# Approximate values from a learned model for known or invented materials (not calculations)

[ML-r2SCAN] La6Mn2Cu3SiGe4 in P3121: modulus of elasticity in shear = 37.9 GPa
[ML-r2SCAN+rVV10] MgGa2Te3S in P1, no. 1 (remark: without LO-TO splitting): highest Γ-point phonon frequency = 337 1/cm
[ML-r2SCAN+rVV10] amorphous Te57Mo27Si16 oxide (remark: a learned potential made the glass): material density = 5.06 g/cc
[ML-r2SCAN with HSE06 band edges] Lu3GaO6 in R-3, no. 148, Ga_Lu, in the growth that favours it most (remark: further charges may be stable): formation energy (EF = Eg/2) = 0.94 eV